Neither calculated nor measured, every value below is a machine-learned model's estimate of what the named method would find. Some random noise has been added.

The surrogate hybrid DFT (HSE06) result for the binding energy (positive if they attract) (between neutral defects) of the Al_Ge–Au_i center in zinc blende SiGe (F-43m, long-range-ordered alloy) is about 1.3 eV.
Estimated trap binding energy (last interstitial only, all species neutral, positive if trapped) for the defect in diamond cubic Si (Fd-3m) made by adding the Fe interstitial to the Te4V complex (surrogate hybrid DFT (HSE06)): 0.7 eV.
The value we adopt for the surrogate hybrid DFT (HSE06) interstitial-to-cluster binding energy of interstitial Mn trapped by a vacancy with two In on neighbouring lattice sites in diamond cubic silicon (Fd-3m) (remark: all defects neutral) is about 2.0 eV.
Surrogate hybrid DFT (HSE06) puts the binding energy (positive if bound) for neutral pair from neutral constituents for the Be_Ge-Sn_Ge complex in zinc-blende SiGe (ordered arrangement of the alloy atoms) at 0.1 eV.
Entry for the Co interstitial attached to the vacancy-centred Ga4V cluster in Ge (germanium) (remark: all defects neutral): surrogate hybrid DFT (HSE06) stepwise interstitial binding energy = about 1.89 eV.
Our surrogate hybrid DFT (HSE06) estimate of the binding energy Eb for neutral defects (isolated defects minus complex) for a Sr–S defect pair (Sr_Ge–S_i) in zinc-blende SiGe (F-43m, #216, compositionally ordered alloy) is 2.47 eV.
Surrogate hybrid DFT (HSE06) binding energy E_b for neutral defects (energy released on pairing) for a Na substitutional paired with a Cu interstitial defect (Na_Ge–Cu_i) in diamond-cubic germanium (Fd-3m): 1.9 eV.
We report the surrogate hybrid DFT (HSE06) trap binding energy (last interstitial only, all species neutral, positive if trapped) for the complex formed when one Mo atom in an interstitial position joins the dopant-decorated vacancy Ga2V in diamond cubic Si (Fd-3m) as 2.30 eV.
Turning to a pair made of a Pt substitutional on Si and a Se substitutional on Ge in zincblende Si$_{0.5}$Ge$_{0.5}$ (compositionally ordered alloy), the surrogate hybrid DFT (HSE06) binding energy (positive if they attract) (between neutral defects) amounts to about 2.18 eV.
Surrogate hybrid DFT (HSE06) predicts the binding energy (positive if they attract) (between neutral defects) for the Cl–Au complex ($\mathrm{Cl_{Ge}}$–$\mathrm{Au_{Ge}}$) in diamond-cubic Ge to be 1.4 eV.
Modelling α-Ge containing H at an interstitial site attached to a vacant site bordered by one Zn in substitutional positions (remark: all defects neutral) with surrogate hybrid DFT (HSE06), one finds that the stepwise interstitial binding energy is about 1.8 eV.
Turning to a cluster of three C substituted next to a vacancy in Si-I after capturing Pd at an interstitial site (remark: all defects neutral), the surrogate hybrid DFT (HSE06) binding energy of the added interstitial amounts to 2.93 eV.
The surrogate hybrid DFT (HSE06) binding energy (positive if they attract) (between neutral defects) for a complex of barium at a substitutional site and an interstitial silver atom in Si-I is 2.6 eV.
Using surrogate hybrid DFT (HSE06), we find that the neutral-interstitial binding energy for Ge containing one Cl atom in an interstitial position attached to the dopant-decorated vacancy Al3V is 4.1 eV.
The surrogate hybrid DFT (HSE06) result for the binding energy (positive if they attract) (between neutral defects) of S on Ge's site next to interstitial Ta in diamond-cubic Ge (Fd-3m) is 1.80 eV.
